Machine-learning estimates, not calculations

| compound | theory | remark | work of separation per unit area [J/m2] |
|---|---|---|---|
| tetragonal ZnGa2Te4(100) on a tetragonal GeO2(110) substrate | surrogate r2SCAN+rVV10 | - | 0.23 |
| hexagonal LaZn5(0001) on a cubic RbF(100) substrate | surrogate r2SCAN+rVV10 | this method failed a lab check: work of separation | 0.61 |
| fcc Au(100) on a trigonal Rb2PtC2(11-20) substrate | surrogate r2SCAN+rVV10 | this method failed a lab check: work of separation | 1.16 |
| Pm-3m PrB6(111) on P21/c MoO2(10-1) | surrogate r2SCAN+rVV10 | - | 1.79 |